Wherever a method is named below, the value is a machine-learned estimate of what it would give, not a calculation or measurement. Some random noise has been added.

For the binding energy (positive if they attract) (between neutral defects) of Ru_{Zn}–B_{i} in cubic ZnS, ML-predicted HSE06 yields 3.5 eV.
The ML-predicted HSE06 result for the binding energy Eb for neutral pair from neutral constituents (positive = bound) of Si on W's site next to interstitial F in 2H-WS2 (P63/mmc) is 1.2 eV.
The predicted interfacial work of separation (both surfaces relaxed, impurity retained by the one that binds it more strongly) for Au(001)/LiTaO₃(101̄0) with 1.4e15 atoms/cm² of Mg between film and substrate (remark: not checked against measurements), using ML-predicted r2SCAN, is about 0.5 J/m².
The predicted solute segregation energy (energy with the dopant at its preferred interface site less that with it in the semiconductor) for Se on the Ge sublattice sitting between the TiSi₂ film and the Ge(001) surface (remark: an idealized interface), using ML-predicted r2SCAN, is -2.26 eV.
For a dopant-vacancy complex of composition InMgV in diamond-cubic germanium (Fd3̄m, No. 227) (remark: all defects neutral), the ML-predicted HSE06 cumulative binding energy is about 2.83 eV.
For a system consisting of a film of K(110) on TaN-terminated tungsten carbide-structured TaN(101̄1) with Mn at 13.7 atoms per nm² at the interface (remark: this method has passed no lab check, and failed one on pairs that react), the ML-predicted r2SCAN+rVV10 work of separation is 1.2 J/m².
The ML-predicted r2SCAN data give the relaxed work of adhesion for an overlayer of Cu(111) on MoO₂(010) with Mg at 0.17 monolayer coverage at the buried interface (remark: not checked against measurements) as about 0.8 J/m².
This section concerns the HfGe (FeB type)/Si(110) heterointerface hosting one Ta atom in an interstitial position (remark: an idealized interface), whose segregation energy (negative when the best interface site is more stable than a site inside the semiconductor) in ML-predicted r2SCAN is about -2.97 eV.
The binding energy (positive if they attract) (between neutral defects) that ML-predicted HSE06 assigns to the vacancy–arsenic complex (V_Mo–As_Mo) in molybdenite (MoS2) (P63/mmc) is about 0.7 eV.
ML-predicted HSE06 predicts the E_bind for neutral pair from neutral constituents (isolated defects minus complex) for Ru at a substitutional site complexed with Y at a substitutional site in Si to be 2.29 eV.
For the interfacial work of separation of the Pd(111)/Nb₂O₅(111) stack with 4.0e14 N atoms per square centimetre between the layers (remark: this method failed a lab check: a work of adhesion's change between two substrates), ML-predicted r2SCAN+rVV10 yields 0.56 J/m².
The ML-predicted HSE06 E_bind for neutral defects (positive means attraction) for Sb on O's site next to interstitial Na in ceria (CeO2) (Fm-3m) is 2.42 eV.
The value we adopt for the ML-predicted r2SCAN relaxed separation work of MoO₂(1̄01) covered first with 4.6 atoms/nm² of Zr and then with Sn(100) (remark: not checked against measurements) is 0.6 J/m².
